Estimates from a network trained on simulations for materials that may not exist (not first-principles results).

When magnesium iridium niobium oxide (MgIrNbO6) (P42nm) is calculated with ML-DFT-r2SCAN, the hole effective mass is 4.4 m₀. We ran ML-DFT-r2SCAN on Sr2ZnSi2O7 (P-421m) and found that its hole effective mass is 3.8 m₀. We ran ML-r2SCAN+U on InP2O2N3 (P21/c) and found that its hole effective mass is 2.14 m₀. We ran ML-r2SCAN+rVV10 on Cs2BrF (P4/nmm) and found that its hole effective mass is 4.4 m₀. When strontium hafnium tungsten nitride (SrHfWN4) (P21/m) is calculated with ML-DFT-r2SCAN, the hole effective mass is 1.45 m₀. When Zn2InAsO6 (C2/c) is calculated with ML-r2SCAN+rVV10, averaged at 300 K, the average hole effective mass is 3.4 m₀. When lithium silver gallium sulfide (LiAgGa2S4) (I-4) is calculated with ML-DFT-r2SCAN, the hole effective mass is 1.44 m₀. When K2NdBMo4O16 (P21) is calculated with ML-DFT-r2SCAN, the hole effective mass is 15.2 m₀. When Sn12Ge11WO48 (P2/m) is calculated with ML-r2SCAN, without spin-orbit coupling, averaged at 300 K, over all directions, the average hole effective mass is 6.3 m₀. We ran ML-DFT-r2SCAN on cesium plutonium oxide (Cs3PuO4) (Cmmm) and found that its hole effective mass is 5.8 m₀. When sodium indium ruthenium oxide (Na2In4Ru2O11) (C2) is calculated with ML-DFT-r2SCAN, the hole effective mass is 5.7 m₀. We ran ML-DFT-r2SCAN on NaLiTi2S4O16 (P-1) and found that its hole effective mass is 16.2 m₀. When H16C13S2N4 (C2/c) is calculated with ML-r2SCAN+rVV10, the hole effective mass is 8.0 m₀. When rubidium titanium telluride (Rb3TiTe3) (C2/m) is calculated with ML-r2SCAN+rVV10, the hole effective mass is 17.9 m₀. We ran ML-r2SCAN+rVV10 on silver mercury protactinium chloride (AgHgPaCl6) (P-31c) and found that its hole effective mass is 2.53 m₀. We ran ML-DFT-r2SCAN on strontium gallium oxide (SrGa2O4) (P6322) and found that its hole effective mass is 4.9 m₀. We ran ML-r2SCAN+rVV10 on Al4SnGeTe2 (I-42m) and found that its hole effective mass is 0.44 m₀. When AsF5 (P63/mmc) is calculated with ML-DFT-r2SCAN, the hole effective mass is 15.9 m₀. We ran ML-DFT-r2SCAN on barium tantalum niobium oxide (BaTaNbO6) (R-3) and found that its hole effective mass is 2.46 m₀. When Fe2O(O2)2 (I422) is calculated with ML-r2SCAN+U, the hole effective mass is 3.06 m₀. We ran ML-r2SCAN+rVV10 on C18H13FN2O2 (P-1) and found that its hole effective mass is 9.4 m₀. When potassium lithium gallium fluoride (K2LiGa3F12) (P-3m1) is calculated with ML-DFT-r2SCAN, the hole effective mass is 16.1 m₀. We ran ML-DFT-r2SCAN on Zn2GaPN4 (I-4) and found that its hole effective mass is 1.15 m₀. We ran ML-r2SCAN+rVV10 on lithium scandium telluride (LiScTe2) (R-3m) and found that its hole effective mass is 0.41 m₀. When HgZnAl2GeTe3 (Pmm2) is calculated with ML-HSE06 with spin-orbit coupling where it matters, averaged at 300 K, over all directions, the direction-averaged hole mass from HSE06 is 0.33 m₀. We ran ML-r2SCAN+rVV10 on GdHBrF (R-3m) and found that its hole effective mass is 2.06 m₀. When lanthanum manganese sulfide (LaMn2S4) (P-1) is calculated with ML-DFT-r2SCAN, the hole effective mass is 2.79 m₀. We ran ML-DFT-r2SCAN on Hf2B2O7 (P41212) and found that its hole effective mass is 4.6 m₀. When C16H18Cu4I4Ag6 (P-1) is calculated with ML-r2SCAN+rVV10, the hole effective mass is 2.34 m₀. When Sr2TiMoO6 (I4/mmm) is calculated with ML-r2SCAN+U, the hole effective mass is 3.15 m₀. We ran ML-r2SCAN+rVV10 on cesium lithium thorium iodide (CsLiThI6) (P-31c) and found that its hole effective mass is 6.6 m₀. We ran ML-r2SCAN+rVV10 on K3Li2H25C25O18 (P-1) and found that its hole effective mass is 16.5 m₀.